About these data: all values are estimated by a machine-learned model of the named method and are neither calculated nor measured. Some random noise has been added.

Here the sequential binding energy (energy with which the preformed neutral cluster holds one further neutral interstitial) for a vacancy whose nearest neighbours include two As in diamond cubic elemental silicon after capturing the Ag interstitial is given by surrogate HSE06 as 3.9 eV.
If you need the binding energy (positive if they attract) (between neutral defects) for the Co-N pair (Co$_{i}$–N$_{i}$) in α-SnO (P4/nmm), surrogate HSE06 gives about 0.9 eV.
In the case of Mg (0001) on TiN (001) (rock salt structure) with 12.2 Mn atoms per square nanometre trapped beneath the film (remark: this method has passed no lab check, and failed one on pairs that react), the impurity-modified work of separation from surrogate r2SCAN+rVV10 is 2.7 J/m2.
With surrogate HSE06, the binding energy E_b for neutral pair from neutral constituents (> 0 is attractive) for an yttrium vacancy complexed with a carbon atom occupying an yttrium lattice site in cubic Y₂O₃ (Ia3̄) is about 5.78 eV.
For a layer of Ru (0001) on a substrate of LaAlO3 (10-10) (rhombohedral perovskite structure) with S at 13.6 atoms per nm² sandwiched between them (remark: this method failed a lab check: a work of adhesion's change between two substrates), the relaxed work of separation at the surrogate r2SCAN+rVV10 level of theory is 0.6 J/m2.
Surrogate HSE06 puts the Eb (neutral defects, positive means attraction) for In on Si's site next to Pt on Ge's site in zinc-blende SiGe (F-43m, an ordered alloy) at 0.09 eV.
For the magnesium–nickel complex (Mg_Ge–Ni_Ge) in α-germanium, surrogate HSE06 gives the binding energy E_b (energy released on pairing) for neutral defects as 0.9 eV.
This section concerns the Ce (111)/PtCoO2 (11-20) (delafossite structure) interface after the addition of C at 1.22 monolayer coverage (remark: this method has passed no lab check, and failed one on pairs that react), whose interfacial work of separation in surrogate r2SCAN+rVV10 is about 2.02 J/m2.
Going by surrogate r²SCAN, the interfacial work of separation (both surfaces relaxed, impurity retained by the one that binds it more strongly) for the Fe (110)-on-NaCl (110) (rock salt structure) interface carrying 6.1e14 atoms/cm² of S (remark: not checked against measurements) should be about 0.1 J/m2.
Result for the interface between Ru (0001) and HfO2 (001) (baddeleyite structure) containing F impurities at 7.6e14 cm⁻² (remark: not checked against measurements), surrogate r²SCAN level, separation energy per unit area (after relaxation, impurity kept on the side that minimizes the energy): 1.6 J/m2.
